Estimates, from a fitted model

ML-estimated static dielectric constant
Mg3MnO8Bi2: 18.3
Ba2S3O8: 9.2
HSe2AuO8: 5.9
Zr2Y2GeO9: 18.1
Sc3Sm3CsBrO12: 19.4
CuH2Se2O8: 6.3
In2O9Si3: 7.2
PbAl4O7: 12.4
Co2Mn2Pr4SiO14: 16.2
MnTeO4·H2O (space group C2/c): 9.7
AlTbSrO4: 15.6
DyNaSe2: 12.5
Li0.75K0.25F: 6.8
Br2Xe: 5.4
Rh2SF4: 7.2
WZr2Ba4O11: 36.4
CoCl (cobalt(I) chloride) (space group F-43m): 6.8
GaNdN2: 22.2
AlMn2TaO6 (space group R3): 18.8
KNbZnO4: 9.6
Be0.7Mg0.3O: 8.4
Ba2GeO4 (dibarium germanate): 14.3
La2Hf0.5Zr1.5O7: 27.4
Sr2RuSi2O8 (space group P4bm): 9.0